Estimated by a model fitted to DFT

Q: What does estimated r2SCAN+rVV10 give for a PdGe (101)/TaAs2 (10-1) stack?
A: The work of separation is 2.11 J/m2.

Task: estimate the estimated r2SCAN+rVV10 result for Fm-3m TiN(100) on Fm-3m CsH(100) (remark: this method failed a lab check: work of separation).
Answer: work of separation 0.55 J/m2

Q: What does estimated r2SCAN+rVV10 give for a MgAl2O4 (100)/AgCuS (010) stack?
A: The work of separation is 1.43 J/m2.

Q: What does estimated r2SCAN+rVV10 give for a NbSi2 (10-10)/KBr (100) stack (remark: this method failed a lab check: work of separation)?
A: The work of separation is 0.66 J/m2.

Q: What does estimated r2SCAN+rVV10 give for a Cu2ZnGeSe4 (101)/Sr3As4 (110) stack?
A: The work of separation is 0.98 J/m2.

Task: estimate the estimated r2SCAN+rVV10 result for a CuGaS2 (101)/SrZn2P2 (10-11) stack.
Answer: work of separation 0.7 J/m2

Q: What does estimated r2SCAN+rVV10 give for a Sr2Si (100)/Sr2Ge (100) stack?
A: The work of separation is 1.19 J/m2.

Q: What does estimated r2SCAN+rVV10 give for a CaTi2O4 (001)/IrGe4 (10-11) stack?
A: The work of separation is 1.59 J/m2.